Sc3NiRh2Pd3 (space group P-62m) | ML-r²SCAN | plasma frequency: 3.4 eV
monoclinic Sr-La-Ag-Pd compound Sr8La4Ag9Pd3 (space group C2/m) | ML-r²SCAN | plasma frequency: 2.2 eV